Machine-learning estimates for real and hypothetical materials (not calculations):

When amorphous Ta2O5-ZrO2-Li2O-SiO2 (molar ratio 19.7:36.7:16.3:27.2) is calculated with ML-r2SCAN+rVV10 (remark: a learned potential made the glass), the Young's modulus is 93 GPa.

We ran ML-r2SCAN+rVV10 on amorphous Nb2O5-SiO2-La2O3 (molar ratio 27.9:52.9:19.1) (remark: a learned potential made the glass) and found that its Young's modulus is 70 GPa.

We ran ML-r2SCAN+rVV10 on amorphous Te73Ge23Si4 (remark: a learned potential made the glass) and found that its Young's modulus is 19.8 GPa.

We ran ML-r2SCAN+rVV10 on amorphous Si53Co33P14 oxide (remark: a learned potential made the glass) and found that its Young's modulus is 61 GPa.